Neural-network predictions for real and hypothetical materials (not simulated directly)

Q: What does ML-DFT-r2SCAN give for ZnBa2F6(100) surface (space group P2_1/c)?
A: The E_surf is 0.44 J/m².

Q: What does ML-RPBE give for PdSb3(10-14) surface (space group R-3m)?
A: The ΔE_ads(OH) at the RPBE level is 0.47 eV.

Q: What does ML-DFT-HSE06 give for MnGa2SeTe3 (space group P1)?
A: The ε_inf is 7.55.

Task: estimate the ML-r2SCAN+rVV10 result for ordered Hg0.75Zn0.25Se(102) surface (space group I-42m).
Answer: ionisation energy 5.62 eV